About these data: all values are estimated by a machine-learned model of the named method and are neither calculated nor measured. Some random noise has been added.

The ML-predicted HSE data give the binding energy (positive if they attract) (between neutral defects) for the (W_i–Na_La) defect complex in A-lanthanum sesquioxide as 5.8 eV.
Next is Pt(111) deposited over 1.0e15 atoms/cm² of Mn on MgO(110) (remark: this method failed a lab check: a work of adhesion's change between two substrates), where ML-predicted r2SCAN+rVV10 puts the relaxed adhesion energy (work per area to split the interface, minimized over which surface keeps the impurity) at about 2.8 J m-2.
For N at a site normally held by Ge at the buried interface of Hf2Cu-covered Ge(100) (remark: an idealized interface), we find the ML-predicted r²SCAN segregation energy (final minus initial energy as the dopant leaves the semiconductor interior for the best interface site) to be about -4.35 eV.
Result for the Mg2BeV cluster in diamond cubic silicon (Fd$\bar{3}$m) (remark: all defects neutral), ML-predicted HSE level, total cluster binding energy: 5.19 eV.
With ML-predicted HSE, the binding energy (positive if they attract) (between neutral defects) for Sc on Si's site next to interstitial Zn in 4H-SiC (P63mc) is 3.4 eV.
For reference, the ML-predicted r²SCAN interfacial dopant segregation energy for one S atom in place of a host Si atom at the interface that SiGe(110) forms with Ir2Si (remark: an idealized interface) is -1.9 eV.
The interfacial work of separation (both surfaces relaxed, impurity retained by the one that binds it more strongly) obtained with ML-predicted r2SCAN+rVV10 for the W(110)/N-terminated ε-TaN-structured TaN(11-21) stack with Si impurities at 5.0e14 cm⁻² between the layers (remark: this method has passed no lab check, and failed one on pairs that react) is 3.48 J m-2.
With exchange and correlation described by ML-predicted r2SCAN+rVV10, the relaxed work of separation (impurity left on the energetically preferred surface) for the interface between Al3Sc(111) and Ti-terminated TiB2(0001) containing a sheet density of 1.9e14 Si atoms per cm² (remark: this method has passed no lab check, and failed one on pairs that react) is about 3.3 J m-2.
